Within an ML model of a dielectric-dependent hybrid + SOC, β-AlIn0.5Ga0.5O3/β-Al1.5In0.5O3 on β-Al0.5Ga1.5O3(001) (remark: this method failed a lab check) is found to have a conduction-band offset (β-Al1.5In0.5O3 minus β-AlIn0.5Ga0.5O3) of 0.72 eV.
the Cd0.6875Zn0.3125Se/Al0.4375In0.5625P heterojunction on InP(001) was studied in ML-HSE06 + SOC (remark: this method failed a lab check), where its conduction-band offset (In0.5625Al0.4375P minus Zn0.3125Cd0.6875Se) equals 0.64 eV.